Y3CaO (Pm-3m, #221) was studied in ML-r2SCAN, where its interband ε2 (0.75 eV) equals 30.2.
Rb3CsS2 (P-4m2) (at 300 K) was studied in ML-r2SCAN+rVV10, where its median lifetime (heat carriers) equals 14.9 ps.
ordered AlSeI0.5Cl0.5 (C2/c, #15) was studied in ML-r2SCAN + SOC, where its valence spin splitting equals 0.00 meV.
Y2LaZn2Ga2 (R-3m, #166) was studied in ML-r2SCAN, where its resistivity times mean free path equals 26.5 ×10⁻¹⁶ Ω m².
CsCrV2O7 (P2/c, #13) was studied in ML-r2SCAN+U shifted to the HSE06 gap, where its birefringence at 589 nm equals 0.189.
Within ML-r2SCAN, NAu14Sn (P4/mmm) is found to have an interband ε2 (0.5 eV) of 112.
Within ML-r2SCAN+rVV10, CoCeTe3 (P21/m, #11) is found to have a magnetisation of 0.118 T.
Within ML-HSE06, CH7ClZnP2Se6 (Pnma, #62) is found to have an estimated least direct gap of 2.82 eV.